Estimated by a model fitted to DFT

estimated HSE run on zinc-blende GaAs (space group No. 216), lithium at the gallium position neighboring a hydrogen interstitial finished: Eb for Li_Ga^{2-} + H_i^{1+} ⇌ (Li_Ga-H_i)^{1-} (isolated defects minus complex) = 1.35 eV
ML-HSE run on hexagonal BN, lithium at the boron position neighboring molybdenum at the boron position finished: Eb for neutral pair from neutral constituents (isolated defects minus complex) = 4.42 eV
ML-predicted HSE run on bixbyite In2O3 (space group Ia-3), Zn on In's site next to interstitial Na finished: Eb for Zn_In^{0} + Na_i^{1+} ⇌ (Zn_In-Na_i)^{1+} (isolated defects minus complex) = 0.39 eV
ML-estimated HSE run on monoclinic HfO2 (space group No. 14), niobium at the hafnium position neighboring tungsten at the hafnium position finished: Eb for Nb_Hf^{0} + W_Hf^{0} ⇌ (Nb_Hf-W_Hf)^{0} (isolated defects minus complex) = 0.05 eV
estimated HSE run on Si-I, substitutional tellurium impurity neighboring an iron interstitial finished: Eb for n-type limit, EF = Ec (isolated defects minus complex) = 0.43 eV
ML-estimated HSE run on zinc-blende CdTe (space group F-43m), Hf on Cd's site next to S on Te's site finished: Eb for n-type limit, EF = Ec (isolated defects minus complex) = 0.26 eV
ML-HSE run on diamond-cubic Ge (space group Fd-3m), Bi on Ge's site next to a vacancy of Ge finished: Eb for Bi_Ge^{1+} + V_Ge^{1-} ⇌ (Bi_Ge-V_Ge)^{0} (isolated defects minus complex) = 1.33 eV
surrogate HSE run on α-quartz GeO2 (space group No. 152), tantalum at the germanium position neighboring zinc at the germanium position finished: Eb for Ta_Ge^{1+} + Zn_Ge^{0} ⇌ (Ta_Ge-Zn_Ge)^{1+} (isolated defects minus complex) = 0.65 eV
estimated HSE run on monoclinic ZrO2, calcium at the zirconium position neighboring cadmium at the zirconium position finished: Eb for Ca_Zr^{0} + Cd_Zr^{0} ⇌ (Ca_Zr-Cd_Zr)^{0} (isolated defects minus complex) = 0.9 eV
ML-predicted HSE run on wurtzite AlN, gallium at the aluminum position neighboring a nickel interstitial finished: Eb for Ga_Al^{0} + Ni_i^{0} ⇌ (Ga_Al-Ni_i)^{0} (isolated defects minus complex) = 0.12 eV
ML-predicted HSE run on rhombohedral perovskite LaAlO3, magnesium at the aluminum position neighboring zinc at the aluminum position finished: Eb for Mg_Al^{1-} + Zn_Al^{0} ⇌ (Mg_Al-Zn_Al)^{1-} (isolated defects minus complex) = 0.11 eV
estimated HSE run on zircon-type ZrSiO4, indium at the silicon position neighboring phosphorus at the silicon position finished: Eb for neutral pair from neutral constituents (isolated defects minus complex) = 5.7 eV
surrogate HSE run on rutile TiO2 (space group P42/mnm), Mg on Ti's site next to Sr on Ti's site finished: Eb for Mg_Ti^{2-} + Sr_Ti^{2-} ⇌ (Mg_Ti-Sr_Ti)^{4-} (isolated defects minus complex) = -0.21 eV
ML-estimated HSE run on wurtzite BeO, lutetium at the beryllium position neighboring nitrogen at the oxygen position finished: Eb for Lu_Be^{1+} + N_O^{1+} ⇌ (Lu_Be-N_O)^{2+} (isolated defects minus complex) = 0.18 eV
estimated HSE run on 2H-WS2, cadmium at the tungsten position neighboring a manganese interstitial finished: Eb for Cd_W^{1-} + Mn_i^{2+} ⇌ (Cd_W-Mn_i)^{1+} (isolated defects minus complex) = 1.74 eV
surrogate HSE run on α-Al2O3, iron interstitial neighboring interstitial oxygen finished: Eb for n-type limit, EF = Ec (isolated defects minus complex) = 0.59 eV
ML-HSE run on molybdenite (MoS2) (space group No. 194), indium at the molybdenum position neighboring zirconium at the molybdenum position finished: Eb for In_Mo^{2-} + Zr_Mo^{2-} ⇌ (In_Mo-Zr_Mo)^{4-} (isolated defects minus complex) = -1.51 eV
surrogate HSE run on CuAu-I ordered In0.5Ga0.5As (space group No. 115), cadmium at the gallium position neighboring phosphorus at the gallium position, long-range-ordered alloy finished: Eb for Cd_Ga^{1-} + P_Ga^{2+} ⇌ (Cd_Ga-P_Ga)^{1+} (isolated defects minus complex) = 0.61 eV
estimated HSE run on wurtzite GaN (space group P63mc), Be on Ga's site next to interstitial N finished: Eb for Be_Ga^{1-} + N_i^{0} ⇌ (Be_Ga-N_i)^{1-} (isolated defects minus complex) = 0.94 eV
estimated HSE run on α-quartz SiO2 (space group No. 154), arsenic at the silicon position neighboring a lithium interstitial finished: Eb for As_Si^{0} + Li_i^{1+} ⇌ (As_Si-Li_i)^{1+} (isolated defects minus complex) = 0.31 eV
ML-estimated HSE run on 4H-SiC (space group P63mc), As on C's site next to Sc on Si's site finished: Eb for n-type limit, EF = Ec (isolated defects minus complex) = 0.57 eV
ML-estimated HSE run on ordered Hf0.5Zr0.5O2 (space group No. 7), germanium at the hafnium position neighboring sulfur at the oxygen position, long-range-ordered alloy finished: Eb for Ge_Hf^{2-} + S_O^{0} ⇌ (Ge_Hf-S_O)^{2-} (isolated defects minus complex) = 0.79 eV
surrogate HSE run on cubic Y2O3, oxygen vacancy neighboring an iron interstitial finished: Eb for V_O^{1-} + Fe_i^{0} ⇌ (V_O-Fe_i)^{1-} (isolated defects minus complex) = 0.84 eV
ML-HSE run on Si2N2O (space group Cmc21), Y on Si's site next to interstitial Mn finished: Eb for Y_Si^{1-} + Mn_i^{1-} ⇌ (Y_Si-Mn_i)^{2-} (isolated defects minus complex) = -0.17 eV